Estimated by a model fitted to DFT

ML-HSE06 run on 4H-SiC, complex of Li substituting for C and substitutional P on the C site at nearest-neighbour separation (remark: shallow levels aren't counted) finished: distance of the -1/-2 level below the conduction band = 1.08 eV
estimated HSE06 run on monoclinic ZrO2 (space group P21/c), Ga_Zr-Sn_Zr complex finished: binding energy, neutral complex from neutral partners = 0.19 eV